Output of a DFT surrogate:

Calculations on As<sub>2</sub>Gd (110) (I4/mmm, tetragonal) with ML-r2SCAN+rVV10 yield a work function φ of 3.9 eV.
With ML-r2SCAN+rVV10, we obtain for single-layer ZrNCl in contact with Sb(0001) a rigid work of separation of 0.2 J/m².